crystal & space group & method & shear modulus [GPa] \\
\hline
Al2Co4B3 & Pmma & ML-DFT (r2SCAN) & 131 \\